Machine-learning estimates for real and hypothetical materials (not calculations).

ML-DFT (r2SCAN) run on Fe1 Ga1 Mn2 O1 Te1 (space group Pc) finished: stiffness matrix element C33 = 92 GPa
ML-DFT (r2SCAN) run on In2 Zn1 Zr3 (space group Fddd) finished: stiffness matrix element C33 = 162 GPa
ML-r2SCAN+rVV10 run on Ge1 Hf1 K1 Na1 O5 (space group P21) finished: stiffness matrix element C33 = 121 GPa
ML-DFT (r2SCAN) run on Al9 Ni1 Ru2 Sn6 (space group P63/mmc) finished: stiffness matrix element C33 = 172 GPa
ML-r2SCAN+U run on Co1 Ni2 O24 P6 Ti3 (space group P1) finished: stiffness matrix element C33 = 212 GPa
ML-DFT (r2SCAN) run on Mg1 Ni2 Sc1 Y1 (space group Imm2) finished: stiffness matrix element C33 = 122 GPa
ML-DFT (r2SCAN) run on Au5 Ga4 Ge6 La30 (space group Cm) finished: stiffness matrix element C33 = 64 GPa
ML-DFT (r2SCAN) run on F4 In1 Tl1 (space group C2/c) finished: stiffness matrix element C33 = 81 GPa